Neural-network predictions for possibly hypothetical materials

We ran ML-r²SCAN with HSE06 band edges on titanium monosulfide deposited on AlGaN2(0001) (remark: this method failed a lab check) and found that its Schottky barrier Φn is 0.88 eV. When NbRh on N-terminated diamond(001) is calculated with ML-r²SCAN with HSE06 band edges (remark: this method failed a lab check), the Schottky barrier Φn is 3.37 eV. We ran ML-r²SCAN with HSE06 band edges on Sc5Pb3 deposited on zinc oxide (0001) (remark: this method failed a lab check) and found that its Schottky barrier Φn is -0.59 eV. When ScNiGa2 on Ge(111) is calculated with ML-r²SCAN with HSE06 band edges (remark: this method failed a lab check), the Schottky barrier Φn is 0.38 eV. When ScRe2 on Ga2AsP(001) is calculated with ML-r²SCAN with HSE06 band edges (remark: this method failed a lab check), the Schottky barrier Φn is 0.78 eV. We ran ML-r²SCAN with HSE06 band edges on TiCu3 deposited on silicon(111) (remark: this method failed a lab check) and found that its Schottky barrier Φn is 0.34 eV. When Ti2Ga deposited on AlGaAs2(001) is calculated with ML-r²SCAN with HSE06 band edges (remark: this method failed a lab check), the Schottky barrier Φn is 0.82 eV. We ran ML-r²SCAN with HSE06 band edges on ScCu2Ga deposited on 6H-SiC(000-1) (remark: this method failed a lab check) and found that its Schottky barrier Φn is 0.90 eV. When Nb2AlC deposited on gallium nitride (10-10) is calculated with ML-r²SCAN with HSE06 band edges (remark: this method failed a lab check), the Schottky barrier Φn is 0.78 eV. We ran ML-r²SCAN with HSE06 band edges on FeNi3 on AlGaN2(0001) (remark: this method failed a lab check) and found that its Schottky barrier Φn is 2.25 eV. When Zr3Au deposited on AlGaN2(000-1) is calculated with ML-r²SCAN with HSE06 band edges (remark: this method failed a lab check), the Schottky barrier Φn is 1.24 eV. When Ti3Rh5 deposited on cadmium selenide (0001) is calculated with ML-r²SCAN with HSE06 band edges (remark: this method failed a lab check), the Schottky barrier Φn is -0.33 eV. When niobium-germanium deposited on germanium(001) is calculated with ML-r²SCAN with HSE06 band edges (remark: this method failed a lab check), the Schottky barrier Φn is 0.53 eV. We ran ML-r²SCAN with HSE06 band edges on Mg2Cu on 4H-SiC(0001) (remark: this method failed a lab check) and found that its Schottky barrier Φn is 1.31 eV. When HfMo2 deposited on AlGaN2(000-1) is calculated with ML-r²SCAN with HSE06 band edges (remark: this method failed a lab check), the Schottky barrier Φn is 1.20 eV. When Zr5Si3 deposited on diamond(001) is calculated with ML-r²SCAN with HSE06 band edges (remark: this method failed a lab check), the Schottky barrier Φn is 3.98 eV. When NbAu2 deposited on indium phosphide (001) is calculated with ML-r²SCAN with HSE06 band edges (remark: this method failed a lab check), the Schottky barrier Φn is 0.38 eV. We ran ML-r²SCAN with HSE06 band edges on V3Pd on O-terminated diamond(111) (remark: this method failed a lab check) and found that its Schottky barrier Φn is 2.94 eV. When NbNi3 deposited on germanium(111) is calculated with ML-r²SCAN with HSE06 band edges (remark: this method failed a lab check), the Schottky barrier Φn is 0.57 eV. When Cr3Ga deposited on gallium phosphide (110) is calculated with ML-r²SCAN with HSE06 band edges (remark: this method failed a lab check), the Schottky barrier Φn is 1.13 eV. When YPb3 on AlGaN2(10-10) is calculated with ML-r²SCAN with HSE06 band edges (remark: this method failed a lab check), the Schottky barrier Φn is 1.68 eV. We ran ML-r²SCAN with HSE06 band edges on CuAl2 on c-BN(110) (remark: this method failed a lab check) and found that its Schottky barrier Φn is 2.60 eV. When hafnium digermanide deposited on zinc oxide (0001) is calculated with ML-r²SCAN with HSE06 band edges (remark: this method failed a lab check), the Schottky barrier Φn is -0.90 eV. When Ni3Sb deposited on zinc telluride (001) is calculated with ML-r²SCAN with HSE06 band edges (remark: this method failed a lab check), the Schottky barrier Φn is 1.26 eV.